Estimated by a model fitted to DFT

{"formula": "In(101) on MoN(10−11) (δ-MoN structure)", "xc": "estimated r2SCAN+rVV10", "remark": "this method has passed no lab check, and failed one on pairs that react", "work of separation (WoS) [J/m²]": 2.07}
{"formula": "film of NbGa3(001) on Bi2Al4O9(010)", "xc": "estimated r2SCAN+rVV10", "remark": "this method failed a lab check: work of separation", "work of interfacial separation [J/m²]": 0.53}
{"formula": "film of TaB2(10-12) on YZn(100)", "xc": "estimated r2SCAN+rVV10", "work of interfacial separation [J/m²]": 3.66}
{"formula": "film of TiO(001) on Co2MnSi(211)", "xc": "estimated r2SCAN+rVV10", "work of interfacial separation [J/m²]": 2.96}
{"formula": "film of LuIr2(111) on TaBO4(110)", "xc": "estimated r2SCAN+rVV10", "remark": "this method failed a lab check: work of separation", "work of interfacial separation [J/m²]": 2.74}
{"formula": "Pa-3 CuS2(110) on Pbam PbZrO3(100)", "xc": "estimated r2SCAN+rVV10", "remark": "this method failed a lab check: work of separation", "work of interfacial separation [J/m²]": 0.53}
{"formula": "film of MoC(11-20) on Ta5B6(010)", "xc": "estimated r2SCAN+rVV10", "work of interfacial separation [J/m²]": 4.79}
{"formula": "Fm-3m Au(100) on Fm-3m AgBr(100)", "xc": "estimated r2SCAN+rVV10", "remark": "this method failed a lab check: work of separation", "work of interfacial separation [J/m²]": 1.18}
{"formula": "film of YMg(110) on ZrMo2(110)", "xc": "estimated r2SCAN+rVV10", "work of interfacial separation [J/m²]": 3.27}
{"formula": "P63/mmc Ti2GaC(0001) on P-31c Ti3O(0001)", "xc": "estimated r2SCAN+rVV10", "work of interfacial separation [J/m²]": 4.49}
{"formula": "Fm-3m Pb(110) on C2/m CuAl(11-2)", "xc": "estimated r2SCAN+rVV10", "work of interfacial separation [J/m²]": 1.73}
{"formula": "film of Pt2Te3(0001) on Al5C3N(0001)", "xc": "estimated r2SCAN+rVV10", "remark": "this method failed a lab check: work of separation", "work of interfacial separation [J/m²]": 0.43}
{"formula": "film of AlGaN2(100) [wurtzite (11-20)] on cubic BN(110)", "xc": "estimated r2SCAN+rVV10", "work of interfacial separation [J/m²]": 1.35}
{"formula": "Pmc21 InGaN2(010) [wurtzite (10-10)] on I4/mmm K2HgO2(110)", "xc": "estimated r2SCAN+rVV10", "work of interfacial separation [J/m²]": 0.86}
{"formula": "film of Ti5Se4(110) on Mo3Si(100)", "xc": "estimated r2SCAN+rVV10", "work of interfacial separation [J/m²]": 1.95}
{"formula": "P63/mmc Ti3AlC2(0001) on Pmmn Cu3Sn(100)", "xc": "estimated r2SCAN+rVV10", "work of interfacial separation [J/m²]": 3.56}